Output of a DFT surrogate for materials that may not exist (not calculations):

Crystal, Method, Interface energy [J/m²]
interface between La2Ni3 and β-Ga2O3(-201), ML-r²SCAN, -4.1
interface between AuGa2 and aluminum nitride (000-1), ML-r²SCAN, 1.6
interface between calcium monosilicide and Cd2SeTe(001), ML-r²SCAN, -1.4
interface between TiRe and indium phosphide (110), ML-r²SCAN, 0.1
interface between tungsten mononitride and Ga2AsSb(110), ML-r²SCAN, -1.0
interface between La2Ni3 and indium arsenide (001), ML-r²SCAN, -1.8
interface between Pd2B and O-terminated diamond(001), ML-r²SCAN, -1.2
interface between beryllium and boron phosphide (001), ML-r²SCAN, 1.9
RhBi2 on AlSb(001), ML-r²SCAN, 0.4
interface between Ta2Co and germanium(110), ML-r²SCAN, 0.8
interface between PtZn and SiGe(001), ML-r²SCAN, 0.4
YB12 on O-terminated diamond(110), ML-r²SCAN, -3.2
Sc2Sb on diamond(111), ML-r²SCAN, 2.4
interface between hafnium carbide and silicon(111), ML-r²SCAN, 1.1
interface between LaPt5 and silicon(111), ML-r²SCAN, -0.9
"interface between ScPd and silicon(001), with S segregation", ML-r²SCAN, 0.0